Surrogate-model predictions

According to estimated r2SCAN+rVV10, cubic Pr2O3(100) grown on BaTe(100) has a work per unit area to separate the interface into two free surfaces of 0.76 J/m2. At the estimated r2SCAN+rVV10 level, Hf3Ge(100) grown on Cu2ZnSnS4(100) (remark: this method failed a lab check: work of separation) shows a work per unit area to separate the interface into two free surfaces of 3.44 J/m2. At the estimated r2SCAN+rVV10 level, I4/mmm Pt2Si(100) on R-3m CaCN2(11-20) (remark: this method failed a lab check: work of separation) shows a work per unit area to separate the interface into two free surfaces of 0.87 J/m2. At the estimated r2SCAN+rVV10 level, cubic BN(111)A grown on Mg2Si(111) shows a work per unit area to separate the interface into two free surfaces of 1.64 J/m2. At the estimated r2SCAN+rVV10 level, MnGa(001) grown on SiGe(110) (remark: this method failed a lab check: work of separation) shows a work per unit area to separate the interface into two free surfaces of 2.95 J/m2. According to estimated r2SCAN+rVV10, PdCu3(111) grown on TaRu(101) has a work per unit area to separate the interface into two free surfaces of 4.34 J/m2. According to estimated r2SCAN+rVV10, FeP2(001) grown on FeSe2(010) has a work per unit area to separate the interface into two free surfaces of 1.8 J/m2. At the estimated r2SCAN+rVV10 level, P6/mmm HfB2(10-11) on Fm-3m Cu(111) shows a work per unit area to separate the interface into two free surfaces of 3.45 J/m2. According to estimated r2SCAN+rVV10, Nb3B4(001) grown on MgGeN2(100) (remark: this method failed a lab check: work of separation) has a work per unit area to separate the interface into two free surfaces of 2.93 J/m2. According to estimated r2SCAN+rVV10, Hf3AlN(021) grown on hexagonal NbN(10-12) has a work per unit area to separate the interface into two free surfaces of 4.35 J/m2. According to estimated r2SCAN+rVV10, Re(10-11) grown on V2MoO8(010) (remark: this method failed a lab check: work of separation) has a work per unit area to separate the interface into two free surfaces of 3.48 J/m2. According to estimated r2SCAN+rVV10, V2AlC(0001) grown on BaGeF6(01-12) (remark: this method failed a lab check: work of separation) has a work per unit area to separate the interface into two free surfaces of 1.3 J/m2. According to estimated r2SCAN+rVV10, P63/mmc Ti3Al(10-10) on Fm-3m HfO2(111) (remark: this method failed a lab check: work of separation) has a work per unit area to separate the interface into two free surfaces of 2.1 J/m2. According to estimated r2SCAN+rVV10, Ru(0001) grown on PdHg(110) has a work per unit area to separate the interface into two free surfaces of 2.99 J/m2. According to estimated r2SCAN+rVV10, Cu6Sn5(100) grown on cubic ZrO2(110) (remark: this method failed a lab check: work of separation) has a work per unit area to separate the interface into two free surfaces of 0.88 J/m2. According to estimated r2SCAN+rVV10, R-3m RbLaSe2(0001) on Fm-3m LiBr(100) has a work per unit area to separate the interface into two free surfaces of 0.17 J/m2. At the estimated r2SCAN+rVV10 level, V3B2(100) grown on SiGe(110) (remark: this method failed a lab check: work of separation) shows a work per unit area to separate the interface into two free surfaces of 3.85 J/m2. According to estimated r2SCAN+rVV10, P63/mmc Er(10-10) on R-3 CaSnO3(01-12) (remark: this method failed a lab check: work of separation) has a work per unit area to separate the interface into two free surfaces of 3.13 J/m2. According to estimated r2SCAN+rVV10, hexagonal GaN(11-20) grown on YTaO4(001) has a work per unit area to separate the interface into two free surfaces of 2.31 J/m2. According to estimated r2SCAN+rVV10, Nb5Te4(110) grown on GdGaO3(100) (remark: this method failed a lab check: work of separation) has a work per unit area to separate the interface into two free surfaces of 0.87 J/m2. According to estimated r2SCAN+rVV10, NbGe2(10-11) grown on BeS(110) (remark: this method failed a lab check: work of separation) has a work per unit area to separate the interface into two free surfaces of 0.81 J/m2. According to estimated r2SCAN+rVV10, PbI2(0001) grown on RbDyS2(11-20) has a work per unit area to separate the interface into two free surfaces of 0.27 J/m2. According to estimated r2SCAN+rVV10, Ni3P(110) grown on ZrPtGe(001) has a work per unit area to separate the interface into two free surfaces of 2.9 J/m2. According to estimated r2SCAN+rVV10, CaSnF6(01-12) grown on cubic LaAlO3(110) has a work per unit area to separate the interface into two free surfaces of 1.24 J/m2. According to estimated r2SCAN+rVV10, the interface between Sn(100) and SiO2(001) (α-cristobalite structure) (remark: this method failed a lab check: a work of adhesion's change between two substrates) has a reversible work per unit area to separate the interface into two free surfaces of 1.15 J/m2. According to estimated r2SCAN+rVV10, CdTe(110) grown on CuGaS2(110) has a work per unit area to separate the interface into two free surfaces of 0.24 J/m2. According to estimated r2SCAN+rVV10, MgRh2O4(110) grown on GaSb(110) has a work per unit area to separate the interface into two free surfaces of 1.87 J/m2. According to estimated r2SCAN+rVV10, Pt6Si5(001) grown on B6As(01-12) (remark: this method failed a lab check: work of separation) has a work per unit area to separate the interface into two free surfaces of 2.84 J/m2. According to estimated r2SCAN+rVV10, Fm-3m Au(100) on F-43m VFeSb(110) (remark: this method failed a lab check: work of separation) has a work per unit area to separate the interface into two free surfaces of 2.67 J/m2. According to estimated r2SCAN+rVV10, TiAl(101) grown on TaSi2(0001) has a work per unit area to separate the interface into two free surfaces of 4.41 J/m2. According to estimated r2SCAN+rVV10, the interface between Ba(110) and ZrO2(101) (tetragonal zirconia structure) (remark: this method failed a lab check: a work of adhesion's change between two substrates) has a reversible work per unit area to separate the interface into two free surfaces of 0.96 J/m2. According to estimated r2SCAN+rVV10, BaAg2(112) grown on TlCl(110) (remark: this method failed a lab check: work of separation) has a work per unit area to separate the interface into two free surfaces of 0.87 J/m2.